{"formula": "ZnSb2O6", "sg": "C2/c", "case": "(110) surface", "xc": "ML-r2SCAN+U+rVV10", "ionization potential [eV]": 7.82}
{"formula": "SiS2", "sg": "R-3m", "case": "(10-14) surface", "xc": "ML-r²SCAN", "ionization potential [eV]": 6.32}
{"formula": "orthorhombic BaO (001)", "sg": "No. 63", "xc": "ML-r²SCAN", "ionization potential [eV]": 3.07}
{"formula": "monoclinic MgBAsO5 (110)", "sg": "No. 14", "xc": "ML-r²SCAN", "ionization potential [eV]": 7.64}
{"formula": "cubic Li3P (110)", "sg": "No. 223", "xc": "ML-r²SCAN", "ionization potential [eV]": 3.04}
{"formula": "monoclinic ordered BeSiAs1.5P0.5 (101)", "sg": "No. 5", "xc": "ML-r2SCAN+rVV10", "ionization potential [eV]": 5.46}
{"formula": "Gd6Mg3O2N2Se6F2", "sg": "P-1", "case": "(111) surface", "xc": "ML-r2SCAN+rVV10", "ionization potential [eV]": 5.18}
{"formula": "NaCl-type NdN (100)", "xc": "ML-r²SCAN", "remark": "4f levels left out", "ionization potential [eV]": 3.10}